A fitted model's guesses for materials that may not exist (not simulated directly):

| compound | symmetry | case | theory | remark | result |
|---|---|---|---|---|---|
| Pr4N2Se3 | C2/c, no. 15 | single N ↔ Se site swap, charge: 0 | ML-r²SCAN | - | energy cost of swapping two nearby atoms 2.3 eV |
| Ca3Mg2Cu (201) | Cmcm, no. 63 | - | an ML model of the study of adsorption in HSE06+D4 (starting from r2SCAN's structures) | - | ΔE_ads(OH) at the HSE06-D4 level -2.4 eV |
| Na3(NO3)(SO4)·F2O | P2_1/m, no. 11 | - | ML-r2SCAN+rVV10 | - | conduction-band effective mass 12 m_e |
| Al0.875Ga0.125As0.4375P0.5625/In0.0625Al0.9375As0.9375Sb0.0625 heterojunction, pseudomorphic on GaAs(110) | - | - | ML-HSE06 + spin-orbit coupling | this method failed a lab check | valence band offset ΔEv (positive if lower in In0.0625Al0.9375As0.9375Sb0.0625) -0.4 eV |
| 1L GaSe in contact with TiTe2 | - | - | ML-r2SCAN+rVV10 | - | unrelaxed interfacial cleavage energy 0.2 J/m2 |
| Ni4InO5 | I4/m, no. 87 | - | ML-r2SCAN+U | - | estimated band-gap energy 0.0 eV |
| TaSi2 on CdTe(110) | - | - | ML-r²SCAN | - | interfacial energy 1.7 J/m2 |
| MgAl4SiP6 | I212121 | Si migration by the interstitial mechanism, charge: 3, path: the easiest | ML-HSE06 on a learned potential's paths | - | migration barrier Em 1.0 eV |
| Cu3NbSe2S2 | Cmm2, no. 35 | point defect Ni_Cu, in the growth environment that most promotes this defect | ML-r2SCAN with HSE06 band edges | further charges may be stable | formation energy for EF in the middle of the band gap 0.6 eV |
| ZrPt2 | P6_3/mmc, no. 194 | - | ML-r²SCAN | - | formation energy -1.0 eV/atom |
| film of anti-ThCr2Si2-type La2BiO2(103) on rhombohedral AlF3(10-11) | - | - | ML-r2SCAN+rVV10 | this method failed a lab check | ideal work of separation 1.3 J/m2 |
| Lu2ZnSi2Ni2 | P-3m1, no. 164 | - | ML-r²SCAN | - | formation energy -0.7 eV/atom |